Estimates, from a fitted model

ML-estimated bandgap [eV]:
Cs2SnBr4.17Cl1.83: 3.28
dithallium triselenide: 1.08
cesium indium sulfide (Cs2In2S5) (C2/c): 2.88
MnAsS3: 2.10
YLiGe2O6: 5.36
sodium titanium fluoride (NaTi2F7): 5.14
Sn3.9Si0.1P2.65: 0.68
hafnium titanium selenide (Hf0.16Ti0.84Se2): 0.08